Short answer: ML-estimated band gap of NaMg3ZnSi3N7 is 4.45 eV.
Short answer: ML-estimated band gap of ZnGd2S4 is 2.63 eV.
Short answer: ML-estimated band gap of Pb3Se4 is 0.61 eV.
Short answer: ML-estimated band gap of Zn0.33Cd0.5Se0.5S0.67 is 2.08 eV.
Short answer: ML-estimated band gap of PbS2 (Pbca) is 1.36 eV.
Short answer: ML-estimated band gap of Rb2PdSe10 is 1.63 eV.
Short answer: ML-estimated band gap of Ag9Sb7Se9Te6 is 0.61 eV.
Short answer: ML-estimated band gap of NaBi3(FO2)2 is 3.70 eV.